1. two-layer LuAsS4 slab: ML-r²SCAN+rVV10 (remark: this method failed a lab check) work of separation 0.239 J/m²
2. tetragonal BaHfAs2(103) [I-42d]: ML-r²SCAN+rVV10 surface energy γ 0.84 J/m²
3. tetragonal bismuth orthovanadate [I41/amd], Bi_V defect: ML-HSE06 (remark: further charges may be stable) trap level E_t − E_v (+/0) 0.79 eV
4. KMgF3(110)/cubic C(100): ML-r²SCAN+rVV10 with HSE06 band edges valence band step from C to KMgF3 -4.70 eV
5. trigonal ZrW2C3(0001) [P-3m1]: ML-r2SCAN workfunction 3.35 eV
6. Pt3CuGa4 [Pm]: ML-r2SCAN plasma frequency ω_p 5.54 eV
7. Sr3AgWO6F [P21]: ML-HSE06 predicted electronic band gap 3.58 eV
8. Be2C(111) contacted by NbAs2(001): ML-r²SCAN+rVV10 with HSE06 band edges (remark: this method failed a lab check) n-type SBH 1.16 eV
9. monoclinic Na2ZrSe2S [C2/m], S_Na defect, in the growth that favours it most: ML-r²SCAN with HSE06 band edges (remark: further charges may be stable) formation energy for E_F in the middle of the band gap 1.42 eV
10. Ca in Mo at 600 K: ML-r2SCAN segregation free energy at grain boundaries (ΔF_seg) -1.48 eV
11. Tl(0001) in contact with WO3(010): ML-r²SCAN+rVV10 with HSE06 band edges n-type SBH 0.07 eV
12. tetragonal PdPt2Zn3 [P4/mmm], Pt diffusion via vacancies, path: the easiest: ML-r²SCAN on a learned potential's paths E_m 1.96 eV
13. SrLa4Y3Te8 [R-3m]: ML-PBEsol modulus of rigidity 26.2 GPa
14. rhombohedral CoBO3 [R3c], temperature: 300: ML-r2SCAN average LTC at room temperature excluding isotope scattering, from r2SCAN Boltzmann transport calculations 62 W/m·K
15. tetragonal La4NiTi2O7 [P4/nmm]: ML-r2SCAN bulk elastic modulus 143 GPa
16. MnAsO4 [Cm], O migration by the vacancy mechanism, charge: 1, path: the easiest: ML-HSE06 on a learned potential's paths E_m 0.82 eV